The (010) surface of orthorhombic Os$_{4}$Ba$_{4}$Cs$_{5}$O$_{16}$ (Cmmm) was studied in ML-r2SCAN+rVV10, where its work function equals 1.71 eV.

The (011) surface of orthorhombic LuLi$_{7}$F$_{10}$ (Pmn2$_{1}$) was studied in ML-r2SCAN, where its surface energy per unit area equals 0.53 J/m².

Within ML-r2SCAN, tetragonal MoZn$_{3}$O$_{6}$ (P-42$_{1}$m) (remark: without LO-TO splitting) is found to have a highest phonon wavenumber at q = 0 (without LO–TO splitting) of 859 cm^-1.

Within ML-r2SCAN, tetragonal BOs$_{3}$W$_{2}$ (P4/mmm) is found to have an estimated electronic band gap of 0.00 eV.

rhombohedral Ti$_{4}$PbS$_{8}$ (R-3m) was studied in ML-HSE06, where its estimated electronic band gap equals 0.00 eV.

Within ML-r2SCAN, orthorhombic Ga$_{2}$ScN$_{3}$ (Pmn2$_{1}$) is found to have a hole effective mass of 1.53 m_e.

monoclinic PdNi$_{2}$Rb$_{2}$O$_{4}$ (P2$_{1}$) was studied in ML-r2SCAN, where its hole effective mass equals 6.8 m_e.

Within ML-r2SCAN, aluminum containing dissolved thallium at 400 kelvin is found to have a Gibbs free energy of grain boundary segregation of -0.77 eV.

Within ML-r2SCAN+rVV10, tetragonal ordered BaTe$_{0.8}$Se$_{0.2}$ (I4/mmm) is found to have a hole effective mass of 0.71 m_e.

The (011) surface of orthorhombic ThPd$_{6}$AcSe$_{4}$S$_{4}$ (Immm) was studied in ML-RPBE, where its E$_{ads}$(H) from RPBE equals 0.09 eV.

monoclinic AlSbB$_{2}$O$_{6}$ (C2/c) was studied in ML-HSE06, where its electronic part of the relative permittivity (ε$_{el}$) equals 3.49.

The (102) surface of Ta2MoCo (P4/mmm) was studied in ML-r2SCAN, where its work function equals 4.58 eV.

Within ML-r2SCAN, BaSr2Zn6 (P6/mmm) is found to have a bulk modulus K of 36.2 GPa.

a crystalline NbZr gate on a-ZrO$_{2}$ was studied in ML-r2SCAN (remark: a learned potential made the glass), where its W$_{sep}$ (unrelaxed) equals 3.96 J/m².

Sb2OSe2 (P4/nmm) was studied in ML-r2SCAN+U and HSE06, where its electronic part of the relative permittivity (ε$_{el}$) equals 22.9.

Within ML-HSE06, manganese on the tungsten site in monoclinic W$_{2}$AcNaO$_{8}$ (Cc) (remark: further charges may be stable) is found to have a (0/−) CTL above the VBM of 1.47 eV.